Estimates for ideal, clean interfaces

Formula  Theory  Remark  Result
ZrO2(100) [Pca2_1]/Y3TaO7(010) [C222_1] junction  ML-r2SCAN+rVV10  -  separation work 1.97 J/m2
Be(10-10) [P6_3/mmc]/Ba2ZrO4(001) [I4/mmm] junction  ML-r2SCAN+rVV10  this method failed a lab check: work of separation  separation work 1.08 J/m2
Ti2N(210) [P4_2/mnm]/WC(10-10) [P-6m2] junction  ML-r2SCAN+rVV10  -  separation work 5.31 J/m2
Ti4O5(001) [I4/m]/PdHg(101) [P4/mmm] junction  ML-r2SCAN+rVV10  -  separation work 1.83 J/m2
SrMg2As2(0001) [P-3m1]/GaN(100) [F-43m] junction  ML-r2SCAN+rVV10  -  separation work 2.78 J/m2
RuAl(100) [Pm-3m]/SiC(110) [F-43m] junction  ML-r2SCAN+rVV10  this method failed a lab check: work of separation  separation work 5.11 J/m2
film of La(001) on fluorite-type ThO2(111)  ML-r2SCAN+rVV10  this method failed a lab check: a work of adhesion's change between two substrates  ideal work of separation (W_sep) 1.28 J/m2
Fm-3m Cu(110) on I-42d CuBSe2(110)  ML-r2SCAN+rVV10  this method failed a lab check: work of separation  separation work 1.26 J/m2
Co2FeAl(110) [Fm-3m]/Nd2O2Te(103) [I4/mmm] junction  ML-r2SCAN+rVV10  this method failed a lab check: work of separation  separation work 1.63 J/m2
Co(10-10) [P6_3/mmc]/MoTe2(0001) [P6_3/mmc] junction  ML-r2SCAN+rVV10  this method failed a lab check: work of separation  separation work 1.08 J/m2
KLaO2(0001) [R-3m]/GaSe(0001) [P-6m2] junction  ML-r2SCAN+rVV10  -  separation work 0.22 J/m2
P-6m2 MoC(10-10) on Fd-3m Fe3O4(100)  ML-r2SCAN+rVV10  -  separation work 3.64 J/m2